Approximate values from a learned model for known or invented materials:

ML-r2SCAN gives a Vac(B)^0 center in Ti2Ru5GeB2 (P4/mbm, tetragonal) (B-rich growth conditions) a formation enthalpy of 2.2 eV. ML-r2SCAN gives a Vac(Al)^0 center in Mg8Al3 (P-1, triclinic) (Al-rich growth conditions) a formation enthalpy of 0.7 eV. ML-r2SCAN predicts that a Vac(N)^0 center in Y2InN (P6_3/mmc, hexagonal) (N-rich growth conditions) has a formation enthalpy of 4.7 eV. ML-r2SCAN gives a Vac(Ir)^0 center in MoIr7 (P-6m2, hexagonal) (Ir-rich growth conditions) a formation enthalpy of 1.7 eV. ML-r2SCAN gives a Vac(Co)^0 center in Cr4CoSi (P4/mcc, tetragonal) (Co-rich growth conditions) a formation enthalpy of 1.9 eV. ML-r2SCAN gives a Vac(Te)^0 center in Li3SiTe3 (P-31m, trigonal) (Te-rich growth conditions) a formation enthalpy of 1.8 eV. ML-r²SCAN+rVV10 gives a Vac(Si)^0 center in SiS2 (P4_2/nmc, tetragonal) (Si-rich growth conditions) a formation enthalpy of 4.1 eV. ML-r2SCAN gives a Vac(Cr)^0 center in Cr2C (Fmmm, orthorhombic) (Cr-rich growth conditions) a formation enthalpy of 2.2 eV.